| formula | symmetry | method | estimated band gap [eV] |
|---|---|---|---|
| C15H16N4O | No. 2 | ML-HSE06 | 3.71 |
| TlGaLu2O6 | No. 15 | ML-GW (G0W0 from r2SCAN) | 3.18 |
| Ga32O47S | C2 | ML-HSE06 | 3.35 |
| Ba4CdTa10O30 | No. 44 | ML-HSE06 | 4.16 |